Predictions of a model fitted to DFT for materials that may not exist (not first-principles results).

Crystal  Symmetry  Case  Method  Remark  Result
MnCd4Te5  Cmmm, orthorhombic  (010) surface plane  ML-r2SCAN+rVV10  -  ionization energy 5.29 eV
CrCo2Pd  Cmcm  -  ML-DFT-r2SCAN  -  bulk modulus 148 GPa
Ti0.8Ta0.2O2.1 gate dielectric on 4H-SiC  -  -  ML-r2SCAN with hybrid band edges  a learned potential made the glass; this method failed a lab check  electron barrier -0.26 eV
GeAsSe (001) (Pnna)/SnO2 (110) (P4_2/mnm) heterojunction  -  -  ML-r2SCAN+rVV10 with HSE06 band edges  -  valence offset (film less substrate) 2.40 eV
RaYCuSe3  Cmcm  -  ML-r2SCAN+rVV10  -  bulk modulus 51.8 GPa
monolayer InSe on Ti3C2Cl2  -  -  ML-r2SCAN+rVV10 with HSE06 band edges  this method failed a lab check  electron barrier 0.56 eV
film of Hf2Pd on diamond (110)  -  -  ML-DFT-r2SCAN  -  interface energy 2.75 J/m²
Ta4AsSi  P4/mcc  -  ML-DFT-r2SCAN  -  predicted band gap 0.00 eV
ZnHfN  Pmm2  -  ML-DFT-r2SCAN  -  plasma frequency 4.75 eV
amorphous Al-La-Ta-O (cation ratio Al:La:Ta = 41:30:29)  -  -  ML-DFT-HSE06  a learned potential made the glass  predicted gap with tail states 5.23 eV
Ir2Sr3O9  R-3c, rhombohedral  (11-20) surface plane  ML-DFT-r2SCAN  -  surface energy 0.65 J/m2
Tl3CuTiS4  C2221  -  ML-DFT-HSE06  -  formation energy -0.76 eV/atom
Mg3NBr  R3m, rhombohedral  -  ML-DFT-r2SCAN  -  shear modulus 21.6 GPa
Ti3Y4O12  P-1, triclinic  -  ML-DFT-r2SCAN  -  mean lattice thermal conductivity with one isotope of each element at 300 K by the Boltzmann equation in r2SCAN 4.6 W/(m K)
GdNaBr4  P2/c, monoclinic  -  ML-r2SCAN+rVV10  -  formation energy -2.00 eV/atom
Ta3Si  Pm-3n, cubic  -  ML-DFT-r2SCAN  without LO-TO splitting  highest zone-center phonon frequency 267 cm-1
RbDyO2  R-3m  As on O's site  ML-DFT-HSE06  further charges may be stable; 4f levels left out  transition level above valence band (0/-1) 3.00 eV
Ni2Pd  Immm  -  ML-DFT-PBEsol  -  phonon-limited resistivity at 300 K 2.48 μΩ cm
P42/mnm RuO2(100) on F-43m CuBr(110)  -  -  ML-r2SCAN+rVV10 with HSE06 band edges  this method failed a lab check  electron barrier 1.41 eV
GaVSi  Fdd2, orthorhombic  (010) surface plane  ML-DFT-r2SCAN  -  work function 4.14 eV
film of K2SO4 (010) (Pnma) on Al2TiO5 (011) (Cmcm)  -  -  ML-r2SCAN+rVV10  this method failed a lab check  work of separation 0.72 J/m²
SnAl2O4  Cm, monoclinic  -  ML-DFT-r2SCAN  -  electronic permittivity by r2SCAN 3.64
MoW18NS34  P3m1, trigonal  -  ML-DFT-r2SCAN  -  mean lattice thermal conductivity with one isotope of each element at 300 K by the Boltzmann equation in r2SCAN 68 W/(m K)
InGaS3  Cc, monoclinic  (010) surface plane  ML-DFT-r2SCAN  -  surface energy 0.45 J/m2